Surrogate-model predictions

ML-HSE06 run on 4H-SiC, Cl interstitial paired with substitutional F on the Si site at nearest-neighbour distance finished: stabilization energy of the pair in F_Si(-1) + Cl_i(+1) → F_Si–Cl_i(0) = 3.42 eV
ML-predicted HSE06 run on wurtzite GaN, lithium interstitial adjacent to a vanadium interstitial finished: pairing energy ((Liᵢ-vanadiumᵢ) (q = +3) from Liᵢ (q = +1) + vanadiumᵢ (q = +2), > 0 is attractive) = -0.66 eV
ML-HSE06 run on SiGe, ordered as zinc blende (the real alloy is random), S-on-Si substitution and B substituting for Si on neighbouring sites finished: binding energy (positive if they attract) (between neutral defects) = 1.1 eV
ML-predicted HSE06 run on wurtzite AlN, Ta_Al substitution beside O at a N site finished: binding energy, neutral complex from neutral partners = 1.48 eV